crystal; symmetry; system; functional; remark; result
(HfO2)0.606(ZrO2)0.181(TiO2)0.149(Sc2O3)0.064 glass; -; -; ML-r²SCAN; a learned potential made the glass; static dielectric constant 21.3
bilayer GaSTe3; -; -; ML-r²SCAN+rVV10; this method failed a lab check; work of separation 0.317 J m-2
ZnCd2P2O8; P21; -; ML-r²SCAN+rVV10; -; bulk elastic modulus 79 GPa
(ZrO2)0.576(CaO)0.377(La2O3)0.047 glass; -; -; ML-r²SCAN; a learned potential made the glass; static dielectric constant 19.8
OP6Sr12; R-3; -; ML-GGA-PBEsol; -; bulk elastic modulus 33.3 GPa
(SiO2)0.76(MgO)0.24 glass; -; -; ML-r²SCAN; a learned potential made the glass; estimated electronic gap counting tail states 4.47 eV
KO8Ru2Tl3; Pmn21; -; ML-r²SCAN; -; E_f -1.10 eV/atom
LaO12Pd3Rh4; Im-3; neutral oxygen vacancy, under oxygen-rich conditions; ML-r²SCAN; -; formation energy E_f 2.90 eV
GaIn2Mg; P1; -; ML-r²SCAN; -; bulk elastic modulus 45.5 GPa
F2GeS; Pnna; -; ML-r²SCAN+rVV10; -; electron effective mass m* 0.63 m_e
NdCd (100) on a Sr3Ti2O7 (001) substrate; -; -; ML-r²SCAN+rVV10 with HSE06 band edges; "this method failed a lab check; 4f levels left out"; Ec − EF at the interface 0.00 eV
InAlN (In content 6.25%)/In0.0625Al0.25Ga0.6875N heterostructure, strained to Al0.75Ga0.25N (0001); -; -; ML-HSE06 + SOC; this method failed a lab check; VBO (In0.0625Al0.9375N relative to In0.0625Al0.25Ga0.6875N) -0.59 eV
a-SiO2/(Ta,Pa)Ox/a-HfO2 (interlayer with Ta:Pa = 50:50 and 3.6×10¹⁴ cations cm⁻²); -; -; ML-r²SCAN; "a learned potential made the glass; this method failed a lab check; the HfO2 is largely crystalline"; threshold voltage shift -0.207 V
(In2O3)0.29(SnO2)0.477(GeO2)0.232 glass; -; -; ML-r²SCAN+rVV10; a learned potential made the glass; tensile modulus 109 GPa
TiO0.938N0.708 glass; -; -; ML-r²SCAN+rVV10; a learned potential made the glass; gravimetric density 4.20 g cm⁻³
AsInSSr; Pmn21; -; ML-r²SCAN; -; E_f -1.28 eV/atom
Ga6NdPd2Ru2Sb6; Im-3; -; ML-r²SCAN; -; modulus of rigidity 51 GPa
magnesium metasilicate; C2221; -; ML-r²SCAN; -; bulk elastic modulus 72 GPa
C6CoDy3OsTa4; P-4m2; -; ML-r²SCAN+rVV10, from the Fermi surface; -; mean free-carrier plasma frequency ωpl 2.61 eV
Bi2O2Sr5; Pbam; neutral oxygen vacancy, under oxygen-rich conditions; ML-r²SCAN; -; formation energy E_f 6.34 eV
As4CdO14Zn3; P21; -; ML-HSE; -; optical dielectric constant 3.20
TiGa3/Ga2AsSb (001); -; -; ML-r²SCAN with HSE06 band edges; this method failed a lab check; Ec − EF at the interface 0.12 eV
AlCa2Sr; P4/mmm; -; ML-r²SCAN; -; modulus of rigidity 14.7 GPa
Au3Ba2Y2; C2/m; -; ML-r²SCAN; -; estimated band gap 0.00 eV
Pb-doped Pd at 800 K; -; -; ML-r²SCAN; -; grain boundary segregation free energy -0.32 eV
InGaAs (In content 12.5%)/Al0.375Ga0.625As0.0625Sb0.9375 heterostructure, strained to InP (001); -; -; ML-HSE06 + SOC; this method failed a lab check; VBO (In0.125Ga0.875As relative to Al0.375Ga0.625As0.0625Sb0.9375) -0.51 eV
CuFeO5P (101); Pnma; -; ML-r²SCAN+U; -; E_vac − E_VBM 6.84 eV
Mg2Co3AlS8; R-3m; -; ML-HSE; -; estimated band gap 2.27 eV
(Al2O3)0.339(Ta2O5)0.314(ZrO2)0.347 glass; -; -; ML-r²SCAN+rVV10; a learned potential made the glass; tensile modulus 120 GPa
InNRhTi; Pmmm; -; ML-r²SCAN; -; modulus of rigidity 69 GPa
Al3In4P7; Imm2; beryllium at the aluminum position; ML-r²SCAN with HSE06 band edges; further charges may be stable; acceptor ionization energy (0/-1) 0.06 eV
La2YGa3O9; P3c1; -; ML-r²SCAN0; -; E_f -3.02 eV/atom